Estimates for ideal, clean interfaces

{"compound": "I41/amd Sn(110) on C2/m Nb6C5(110)", "method": "ML-predicted r2SCAN+rVV10", "work per unit area to separate the interface into two free surfaces [J/m²]": 2.43}
{"compound": "Ta(110) in contact with rock salt-structured LiCl(110)", "method": "ML-predicted r2SCAN+rVV10", "remark": "this method failed a lab check: a work of adhesion's change between two substrates", "reversible work per unit area to separate the interface into two free surfaces [J/m²]": 0.72}
{"compound": "NiGe(001) on CaMoO₄(001)", "method": "ML-predicted r2SCAN+rVV10", "remark": "this method failed a lab check: work of separation", "work per unit area to separate the interface into two free surfaces [J/m²]": 0.63}
{"compound": "RuAl(100) on Cs(100)", "method": "ML-predicted r2SCAN+rVV10", "work per unit area to separate the interface into two free surfaces [J/m²]": 1.5}
{"compound": "Nb₃B₄(001) on HfGe₂(021)", "method": "ML-predicted r2SCAN+rVV10", "work per unit area to separate the interface into two free surfaces [J/m²]": 3.52}
{"compound": "Be(0001) on ScRh₃(100)", "method": "ML-predicted r2SCAN+rVV10", "work per unit area to separate the interface into two free surfaces [J/m²]": 4.95}
{"compound": "Hf₃Si₂(100) on BaPd(010)", "method": "ML-predicted r2SCAN+rVV10", "work per unit area to separate the interface into two free surfaces [J/m²]": 1.67}
{"compound": "TiN(100) on CaCN₂(011̄2)", "method": "ML-predicted r2SCAN+rVV10", "remark": "this method failed a lab check: work of separation", "work per unit area to separate the interface into two free surfaces [J/m²]": 0.8}
{"compound": "Ir(111) on YPt₂(110)", "method": "ML-predicted r2SCAN+rVV10", "work per unit area to separate the interface into two free surfaces [J/m²]": 3.91}
{"compound": "Cr₅B₃(112) on ZnO(101̄0)", "method": "ML-predicted r2SCAN+rVV10", "remark": "this method failed a lab check: work of separation", "work per unit area to separate the interface into two free surfaces [J/m²]": 2.45}
{"compound": "AuSn(101̄1) on TiAl(110)", "method": "ML-predicted r2SCAN+rVV10", "work per unit area to separate the interface into two free surfaces [J/m²]": 2.54}
{"compound": "FePt(001) on Ni₃Si(100)", "method": "ML-predicted r2SCAN+rVV10", "work per unit area to separate the interface into two free surfaces [J/m²]": 4.6}